According to ML-HSE06, MgTeO4(112) surface (No. 63) (from the bulk band edges) has an ionization potential of 9.16 eV.

According to ML-HSE06, Ga2Tm4Na6Se9S3(001) surface (No. 2) (from the bulk band edges) (remark: 4f levels left out) has an ionization potential of 4.78 eV.

According to ML-HSE06, Cr3SeO8(001) surface (No. 2) (from the bulk band edges) has an ionization potential of 7.71 eV.

At the ML-HSE06 level, ZrRb4Se4(101) surface (No. 137) (from the bulk band edges) shows an ionization potential of 4.64 eV.

At the ML-HSE06 level, the (100) surface of Ag2SnTe2S (Cmc21) (from the bulk band edges) shows an ionization potential of 5.31 eV.

According to ML-r²SCAN+U, NiF2(311) surface (No. 225) (from the bulk band edges) has an ionization potential of 8.47 eV.

According to ML-r²SCAN, the (0001) surface of LaCrSeO6 (P-31c) (from the bulk band edges) has an ionization potential of 3.59 eV.

According to ML-r²SCAN+rVV10, CrSiTe3(0001) surface (No. 148) (from the bulk band edges) has an ionization potential of 5.19 eV.